Estimates, from a fitted model

ML-estimated melting point [kelvin]
Cs0.88K0.12Cl is 877
BaGa2GeO6 is 1717
fluorine is 78.0
TlSnBr3 is 523
cubic AlIr3 (Fm-3m) is 2096
platinum difluoride is 1049
MgRu2 is 1718
Na2CdSiSe4 is 1069
cesium acetylide is 853
BiCa is 1332
EuSSe2Ti is 1423
ZrAu2 is 1910
Gd0.03Y0.97S1.01O0.015 is 2347
RbRhO2 is 1503
AgBi is 631
hexagonal MgBi (P6_3/mmc) is 744
MgRu is 1528
DySe is 2468
KH5C6Se2F2 is 449
TbEuO3 is 2458
GdYO3 is 2485
Mn0.96Mg0.04As0.968 is 1200
hexagonal P0.2Sb0.8F5 (P6_3/mmc) is 359
Gd2Sc2MnO8 is 2118